ML-r2SCAN+U gives YCrAsO6 (C2/m) a predicted gap slope with log volume of -0.34 eV. ML-DFT (r2SCAN) predicts that tetragonal Be5GeSb (P4/mmm) has an interband ε2 (0.5 eV) of 20.7. ML-r2SCAN+rVV10 gives monoclinic Y6InZn2Te3 (C2/m) a formation energy with spin-orbit coupling of -1.01 eV/atom. ML-DFT (r2SCAN) gives InAgAu2 (I4/mmm) a reflectance (450 nm) of 74.0 %. ML-DFT (r2SCAN) gives monoclinic Ca3HfZr2P6 (C2/m) a vibrational free energy (200 K) of 24.2 meV/atom. ML-r2SCAN+rVV10 gives orthorhombic CuAl4P2F (Pmmn) a net magnetic moment of 0.000 μB/atom. ML-DFT (r2SCAN) gives orthorhombic NbVP2Se10 (Pnma) a strongest infrared line of 400 cm-1. ML-r2SCAN+rVV10 and r2SCAN gives trigonal magnesium fluoride (MgF2) (P-31m) a strongest infrared line of 451 cm-1.